Machine-learning estimates, not calculations

{"compound": "zinc-blende GaAs", "system": "extra, interstitial H atom beside substitutional Nb on the Ga sublattice", "method": "ML-HSE06", "remark": "shallow levels aren't counted", "(0/-1) level measured from the valence band maximum [eV]": 1.11}
{"compound": "zinc-blende ZnS", "system": "Ga on Zn's site next to Mg on Zn's site", "method": "estimated HSE06", "binding energy of the pair in charge state +1 [eV]": 0.08}
{"compound": "SiC", "space_group": "P63mc", "system": "+1 state of the As interstitial, 4H", "method": "ML-r2SCAN", "rate-limiting migration barrier [eV]": 2.31}
{"compound": "bulk 2H-WS2", "system": "Sb interstitial [-1]", "method": "ML-predicted HSE06", "migration barrier [eV]": 0.96}
{"compound": "hexagonal La2O3", "system": "substitutional Be on the La site paired with the Ge_La substitutional defect at nearest-neighbour distance", "method": "ML-predicted HSE06", "remark": "shallow levels aren't counted", "+3/+2 level relative to the VBM [eV]": 0.38}
{"compound": "wurtzite AlN", "system": "La at an Al site paired with a Zr_Al substitution", "method": "ML-HSE06", "fixed-charge binding energy (q = +1) [eV]": 0.13}
{"compound": "rhombohedral LaAlO3", "system": "single N interstitial with Sc on the La sublattice as its nearest neighbour", "method": "ML-HSE06", "remark": "shallow levels aren't counted", "0/-1 thermodynamic level (from VBM) [eV]": 2.66}
{"compound": "zinc-blende GaP", "system": "Re on Ga's site next to interstitial O", "method": "ML-HSE06", "equilibrium binding energy at mid-gap [eV]": 0.41}